Machine-learning estimates, not calculations

{"compound": "wurtzite AlN", "space_group": "P63mc", "system": "one As atom in place of a host N atom adjacent to W occupying one Al site", "method": "ML-estimated HSE06", "energy released by the reaction As_N(0) + W_Al(+2) → As_N–W_Al(+2) [eV]": 0.84}
{"compound": "monoclinic ZrO2", "space_group": "P21/c", "system": "C in place of one O atom paired with a Mn_i interstitial", "method": "ML-estimated HSE06", "binding energy (positive if they attract) (Fermi level at the host's own trapped hole's level) [eV]": -4.51}
{"compound": "4H-SiC", "system": "O in place of one C atom paired with a Sc_Si substitution", "method": "ML-predicted HSE06", "defect-pair binding energy for O_C(+2) + Sc_Si(-1) → O_C–Sc_Si(+1) [eV]": 2.41}
{"compound": "monoclinic HfO2", "system": "Be atom occupying a Hf site paired with P replacing a Hf atom", "method": "ML-HSE06", "remark": "shallow levels aren't counted", "+2/+1 charge-state transition energy above the VBM [eV]": 0.54}
{"compound": "theta-Al2O3", "space_group": "C2/m", "system": "substitutional Ta on the Al sublattice paired with a missing O atom", "method": "surrogate HSE06", "remark": "shallow levels aren't counted", "energy of the +1/0 transition below the conduction band bottom [eV]": 1.74}
{"compound": "wurtzite GaN", "system": "single W atom replacing Ga in the first coordination shell of one Sn atom in place of a host Ga atom", "method": "ML-HSE06", "remark": "shallow levels aren't counted", "(+2/+1) level measured from the valence band maximum [eV]": 2.52}
{"compound": "alpha-quartz SiO2", "system": "nearest-neighbor pair of P substituting for O and substitutional Be on the Si sublattice", "method": "ML-HSE06", "binding energy (attraction positive) for Be_Si(-2) + P_O(-1) → Be_Si–P_O(-3) [eV]": -1.36}
{"compound": "diamond cubic Si", "space_group": "Fd-3m", "system": "S_Si-Fe_i pair", "method": "ML-HSE06", "binding energy for E_F pinned at the conduction band's bottom [eV]": 0.96}